1. Al7Sn24Te32W in R3m: ML-r2SCAN+rVV10 shear modulus 18.3 GPa